crystal	symmetry	system	functional	remark	ionization potential [eV]
Si3SnO8	P-1	(0 1 0) facet, from the bulk band edges	ML-DFT (r2SCAN)	-	8.3
barium aluminum sulfide (BaAl2S4)	Cccm	(0 3 1) facet, from the bulk band edges	ML-DFT (r2SCAN)	-	6.5
SrCaTiGeO6	Pc	(0 1 0) facet, from the bulk band edges	ML-DFT (r2SCAN)	-	6.9
C9H6F3NOS	P2_1	(0 0 1) facet, from the bulk band edges	ML-hybrid DFT (HSE06)	-	6.5
SrHfS3	Pnma	(100) surface, from the bulk band edges	ML-r2SCAN+rVV10	-	6.5
PbFe2(SbO4)2(OH)2	C2/m	(2 0 -1) facet, from the bulk band edges	ML-r2SCAN+U	-	6.8
TiCrSbO6	P-1	(001) surface, from the bulk band edges	ML-DFT (r2SCAN)	-	6.2
Ba9As2Se6	C2/m	(0 0 1) facet, from the bulk band edges	ML-DFT (r2SCAN)	-	2.7
ScAgHfS4	Imma	(001) surface, from the bulk band edges	ML-hybrid DFT (HSE06)	-	6.1
Mg5TeSe4	I-4m2	(1110) facet, from the bulk band edges	ML-hybrid DFT (HSE06)	-	6.2
LiNdS2	R-3m	(0001) facet, from the bulk band edges	ML-DFT (r2SCAN)	4f levels left out	5.1
KBa4GeSe4	P-42m	(1 1 0) facet, from the bulk band edges	ML-hybrid DFT (HSE06)	-	3.3
Be2Sn3Sb4Te3	Cm	(0 0 1) facet, from the bulk band edges	ML-r2SCAN+rVV10	-	4.5
Ba2Mn(AsO4)(As2O7)	P2_1/c	(0 1 1) facet, from the bulk band edges	ML-hybrid DFT (HSE06)	-	7.3
barium tin oxide (BaSnO3)	Pnma	(0 0 1) facet, from the bulk band edges	ML-hybrid DFT (HSE06)	-	7.1
Sr15As6PtS8	Cmcm	(1 3 1) facet, from the bulk band edges	ML-hybrid DFT (HSE06)	-	3.4
SrAl2HfO3N2	P2_12_12_1	(0 1 1) facet, from the bulk band edges	ML-hybrid DFT (HSE06)	-	5.5
MgCa2O3	Cc	(0 1 0) facet, from the bulk band edges	ML-hybrid DFT (HSE06)	-	5.1
calcium monoselenide (CaSe)	P4_2/mmc	(1 0 2) facet, from the bulk band edges	ML-hybrid DFT (HSE06)	-	4.9
NaAgGa2Te4	I-42m	(1 0 2) facet, from the bulk band edges	ML-r2SCAN+rVV10	-	5.1
Mg3Fe2O7	Cmc21	(110) surface, from the bulk band edges	ML-r2SCAN+U	-	6.3
Y2Ge2O7	P-1	(001) surface, from the bulk band edges	ML-hybrid DFT (HSE06)	-	7.7
titanium(IV) fluoride (TiF4)	Fdd2	(0 1 0) facet, from the bulk band edges	ML-DFT (r2SCAN)	-	11.3
YMoN3	Ama2	(0 1 0) facet, from the bulk band edges	ML-hybrid DFT (HSE06)	-	6.3
Sr3SbP	Pnma	(0 1 0) facet, from the bulk band edges	ML-hybrid DFT (HSE06)	-	3.3
Cu2ZnTiO4	C2/m	(10-1) surface, from the bulk band edges	ML-DFT (r2SCAN)	-	4.9
NdN	Fm-3m	(111) surface, from the bulk band edges	ML-DFT (r2SCAN)	4f levels left out	2.2
Zn3As2S6	I-43m	(1 0 0) facet, from the bulk band edges	ML-DFT (r2SCAN)	-	6.3
stronadelphite (S-FAP)	-	(0001) facet, from the bulk band edges	ML-hybrid DFT (HSE06)	-	6.7
Na9V3Sb2O15	Imma	(0 1 1) facet, from the bulk band edges	ML-r2SCAN+U	-	4.4
BaPdIrO6	P312	(1 1 -1) facet, from the bulk band edges	ML-hybrid DFT (HSE06)	-	6.7
Cs7K4Mn2As5	P31m	(11-22) facet, from the bulk band edges	ML-hybrid DFT (HSE06)	-	2.0